formula & method & remark & result \\
\hline
In0.6875Ga0.3125As0.5Sb0.5/In0.1875Al0.8125Sb interface on InP(001) & ML-HSE06+SOC & this method failed a lab check & barrier height for holes going from In0.6875Ga0.3125As0.5Sb0.5 to In0.1875Al0.8125Sb 0.04 eV \\
V2Ga5 on ZnS(001) & ML-r2SCAN meta-GGA & - & interface energy 1.00 J m-2 \\